triclinic magnesium aluminum oxide Mg5Al6O14 (No. 2), temperature: 300 by ML-DFT-r2SCAN -> isotropic average of the lattice thermal conductivity tensor at 300 K without isotopic disorder (phonon Boltzmann equation, r2SCAN meta-GGA) 15 W m-1 K-1
monoclinic Ba6Tc2Se3Br12 (No. 10) by ML-r2SCAN+rVV10 -> isotropic average of the lattice thermal conductivity tensor at 300 K without isotopic disorder (phonon Boltzmann equation, r2SCAN meta-GGA) 0.5 W m-1 K-1
tetragonal PbSnTeSe (No. 129), 300 K by ML-DFT-r2SCAN -> lattice thermal conductivity without isotope scattering 1.0 W m-1 K-1
monoclinic RaTe3At2 (No. 13), temperature: 300 by ML-DFT-r2SCAN -> isotropic average of the lattice thermal conductivity tensor at 300 K without isotopic disorder (phonon Boltzmann equation, r2SCAN meta-GGA) 0.3 W m-1 K-1
RbCdCl3 (Pnma), at 300 K by ML-r2SCAN+rVV10 -> lattice thermal conductivity without isotope scattering 0.9 W m-1 K-1
cubic barium thallium tantalum oxide Ba2TlTaO6 (No. 199), 300 K by ML-DFT-r2SCAN -> lattice thermal conductivity without isotope scattering 1.7 W m-1 K-1
triclinic Ba3Ge2B6O16 (No. 2), 300 K by ML-DFT-r2SCAN -> lattice thermal conductivity without isotope scattering 2.4 W m-1 K-1
monoclinic ordered Hf0.5Ti0.5NbInO6 (No. 6), 300 K by ML-DFT-r2SCAN -> lattice thermal conductivity without isotope scattering 3 W m-1 K-1
Ca4NiO5 (C2/m), at 300 K by ML-r2SCAN+U -> lattice thermal conductivity without isotope scattering 8 W m-1 K-1
monoclinic Sr6Te5Se (No. 12) by ML-r2SCAN+rVV10 -> isotropic average of the lattice thermal conductivity tensor at 300 K without isotopic disorder (phonon Boltzmann equation, r2SCAN meta-GGA) 7 W m-1 K-1
HfMn2Ge3O10 (I-4), at 300 K by ML-r2SCAN+U -> lattice thermal conductivity without isotope scattering 3.2 W m-1 K-1
triclinic Ti5V(PO4)6 (No. 2), 300 K by ML-r2SCAN+U -> lattice thermal conductivity without isotope scattering 4 W m-1 K-1